Machine-learning estimates, not calculations

Within surrogate r2SCAN, Se_i, q = +2 in In2O3 [Ia-3] (bixbyite) is found to have a long-range migration barrier of 1.29 eV.

Within estimated HSE06, diffusing As interstitials [-1] in SiC (4H) is found to have an energy barrier for diffusion (excluding formation) of 1.72 eV.

Interstitial vanadium diffusion in cubic ZnTe (zinc telluride) [F$\bar{4}$3m] (zinc-blende, q=+3) was studied in ML-estimated HSE06, where its migration barrier equals 1.28 eV.

Within ML-predicted HSE06, migration of interstitial Fe in Al2O3 [C2/m] (θ-phase, charge +2) is found to have a migration barrier of 0.56 eV.